Output of a DFT surrogate for materials that may not exist (not simulated directly).

With ML-r²SCAN with HSE06 band edges, we obtain for a HfZn$_2$/O-terminated diamond(110) Schottky contact (remark: this method failed a lab check) an electron barrier height of 3.43 eV.

With ML-r²SCAN with HSE06 band edges, we obtain for a HfSi$_2$/InAlAs$_2$(110) Schottky contact (remark: this method failed a lab check) an electron barrier height of 0.51 eV.

With ML-r²SCAN with HSE06 band edges, we obtain for Sr on AlGaN2(0001) (remark: this method failed a lab check) an electron barrier height of 0.68 eV.

With ML-r²SCAN with HSE06 band edges, we obtain for a Sc$_5$Si$_3$/ZnO(0001) Schottky contact (remark: this method failed a lab check) an electron barrier height of -0.51 eV.

Calculations on a ScPd/InAlP$_2$(001) Schottky contact with ML-r²SCAN with HSE06 band edges (remark: this method failed a lab check) yield an electron barrier height of 0.86 eV.

With ML-r²SCAN with HSE06 band edges, we obtain for Ni2In on c-BN(110) (remark: this method failed a lab check) an electron barrier height of 2.67 eV.

With ML-r²SCAN with HSE06 band edges, we obtain for an AuIn$_2$/BeTe(001) Schottky contact (remark: this method failed a lab check) an electron barrier height of 1.83 eV.

Calculations on AuGa2 on Si(001), with segregated Se with ML-r²SCAN with HSE06 band edges (remark: this method failed a lab check) yield an electron barrier height of 0.47 eV.

Calculations on a Zr$_2$Ni/AlGaSb$_2$(110) Schottky contact with ML-r²SCAN with HSE06 band edges (remark: this method failed a lab check) yield an electron barrier height of 0.34 eV.

Calculations on a Nb$_3$Au$_2$/β-Ga$_2$O$_3$(100) Schottky contact with ML-r²SCAN with HSE06 band edges (remark: this method failed a lab check) yield an electron barrier height of 0.35 eV.

Calculations on a WP$_2$/SiGe(100) Schottky contact with ML-r²SCAN with HSE06 band edges (remark: this method failed a lab check) yield an electron barrier height of 0.67 eV.

With ML-r²SCAN with HSE06 band edges, we obtain for a PdPb$_2$/Cd$_2$SeTe(001) Schottky contact (remark: this method failed a lab check) an electron barrier height of 0.05 eV.